Surrogate-model predictions for materials that may not exist (not simulated directly)

According to an ML model of the study of adsorption in HSE06 (starting from r2SCAN's structures), the (100) AlHf4S8 surface (space group F-43m) has a hybrid-DFT (HSE06) adsorption energy for *H of 0.1 eV.
According to ML-r2SCAN+rVV10 with HSE06 band edges, PdCoO2(0001) deposited on hexagonal BN(0001) (remark: this method failed a lab check) has an electron Schottky barrier of 2.3 eV.